Predictions of a model fitted to DFT for materials that may not exist (not first-principles results)

[ML-r²SCAN] ZrO2 with an AgRu metal gate (remark: a learned potential made the glass): work of adhesion W_ad for rigid separation = 0.60 J/m2
[ML-r²SCAN+rVV10] CdIn4Ni3Te10 (P-4m2, #115), evaluated at temperature T = 300 K: isotopically pure lattice thermal conductivity = 2.55 W m⁻¹ K⁻¹
[ML-r²SCAN] V6CoGe (Pm-3): G = 99 GPa
[ML-r²SCAN+rVV10] R-3m Bi4Se3(0001) on Fm-3m ZrO2(111) (remark: this method failed a lab check): work of separation = 0.34 J/m2